Machine-learning estimates, not calculations

Formula; Theory; Remark; Ideal work of separation [J m-2]
hexagonal BaAg5 (11-21)/cubic CuCl (110) junction; ML-estimated r2SCAN+rVV10; this method failed a lab check: work of separation; 1.29